Values estimated by a neural network (not calculations).

CsK2IF2 (space group P21/m) | ML-r2SCAN + spin-orbit coupling | CB spin splitting: 0 meV
CdCaP2O7 (space group P-1) | ML-r2SCAN + spin-orbit coupling | CB spin splitting: 0 meV